Surrogate-model predictions

| Crystal | Method | Remark | Work of separation [J/m²] |
|---|---|---|---|
| Fd-3m Ge(110) on Fm-3m Li2Te(111) | surrogate r2SCAN+rVV10 | - | 0.5 |
| Pm-3m TmIn3(100) on P63/mmc AuSn(0001) | surrogate r2SCAN+rVV10 | - | 2.3 |
| Im-3m V(110) on Fm-3m Cs2SnCl6(110) | surrogate r2SCAN+rVV10 | this method failed a lab check: work of separation | 1.5 |
| Pnma NiSi(111) on P63/mmc Be(10-10) | surrogate r2SCAN+rVV10 | - | 3.3 |
| P-3m1 Ta2C(0001) on P63/mmc MnSb(10-10) | surrogate r2SCAN+rVV10 | - | 3 |
| cubic VN(100) on top of orthorhombic SiSe2(010) | surrogate r2SCAN+rVV10 | this method failed a lab check: work of separation | 0.4 |
| hexagonal Be(0001) on top of orthorhombic YGe3(001) | surrogate r2SCAN+rVV10 | - | 2.1 |
| cubic InP(110) on top of monoclinic XeF4(10-2) | surrogate r2SCAN+rVV10 | - | 2.1 |
| Cu3Au(111) on NaCl(001) (rock salt structure) | surrogate r2SCAN+rVV10 | this method failed a lab check: a work of adhesion's change between two substrates | 0.4 |
| fcc Cu(110) on top of trigonal ZrTe2(0001) | surrogate r2SCAN+rVV10 | - | 1.2 |
| B32 LiGa(100) on top of tetragonal NbAs(001) | surrogate r2SCAN+rVV10 | - | 2.8 |
| Im-3m Cs(110) on R-3m SrCN2(11-20) | surrogate r2SCAN+rVV10 | this method failed a lab check: work of separation | 0.5 |